Machine-learning estimates, not calculations

Task: estimate the ML-predicted r²SCAN+rVV10 result for RhSi(100) covered by TaMoN(001).
Answer: work of separation per unit area 1.82 J m-2

Q: What does ML-predicted r²SCAN+rVV10 give for WB(001) covered by TiSi₂(111) [Fddd]?
A: The work of separation per unit area is 3.17 J m-2.

Task: estimate the ML-predicted r²SCAN+rVV10 result for Cu₂MgSiSe₄(010) covered by YCo₅(101̄0) (remark: this method failed a lab check: work of separation).
Answer: work of separation per unit area 1.49 J m-2

Task: estimate the ML-predicted r²SCAN+rVV10 result for RbNdSe₂(101̄1) covered by CoSn(101̄0) (remark: this method failed a lab check: work of separation).
Answer: work of separation per unit area 0.78 J m-2